Estimated by a model fitted to DFT

TiAl-terminated Ti3AlC(001) with a Pt3Sn(111) overlayer by estimated r2SCAN+rVV10 (remark: this method has passed no lab check, and failed one on pairs that react) → interface separation energy 3.9 J/m²
SrWO4(001)/RbCl(100) interface by estimated r2SCAN+rVV10 → work of separation per unit area 0.3 J/m²
Li3PO4(110) with a Li(110) overlayer by estimated r2SCAN+rVV10 (remark: this method failed a lab check: a work of adhesion's change between two substrates) → interface separation energy 0.7 J/m²
BaS(100)/rhombohedral MoS2(0001) interface by estimated r2SCAN+rVV10 → work of separation per unit area 0.4 J/m²
Li(100)/Ta3B2(100) interface by estimated r2SCAN+rVV10 → work of separation per unit area 2.3 J/m²
TbZn(100)/Cu(100) interface by estimated r2SCAN+rVV10 → work of separation per unit area 3.3 J/m²
V3Si(100)/Nb3S4(11-20) interface by estimated r2SCAN+rVV10 → work of separation per unit area 2.2 J/m²
ScSe(100)/Zn3P2(001) interface by estimated r2SCAN+rVV10 (remark: this method failed a lab check: work of separation) → work of separation per unit area 0.7 J/m²
P4/mmm FePt(100) on I41/amd Sn(110) by estimated r2SCAN+rVV10 → work of separation per unit area 2.9 J/m²
Fm-3m HfB12(110) on Im-3m Mo(110) by estimated r2SCAN+rVV10 → work of separation per unit area 5.6 J/m²
I4/m Ti4O5(001) on Pm-3m MgPd(100) by estimated r2SCAN+rVV10 → work of separation per unit area 2.1 J/m²
MnSb(10-10)/LaCuOSe(100) interface by estimated r2SCAN+rVV10 (remark: this method failed a lab check: work of separation) → work of separation per unit area 0.6 J/m²
LaGaO3(010) with a Cd(0001) overlayer by estimated r2SCAN+rVV10 (remark: this method failed a lab check: a work of adhesion's change between two substrates) → interface separation energy 1.3 J/m²
Pm-3m SrMg(110) on P4/nmm TaMoN(001) by estimated r2SCAN+rVV10 → work of separation per unit area 1.5 J/m²
hexagonal BN(0001)/TlSbTe2(0001) interface by estimated r2SCAN+rVV10 → work of separation per unit area 0.2 J/m²
cubic ZrO2(111)/Cs2O(0001) interface by estimated r2SCAN+rVV10 → work of separation per unit area 0.4 J/m²